Surrogate-model predictions

Compound	Case	Theory	Remark	Acceptor level (0/-1) above E_v [eV]
4H-SiC	arsenic–vacancy complex (As_{C}–Va_{Si})	ML-HSE06 hybrid DFT	shallow levels aren't counted	1.74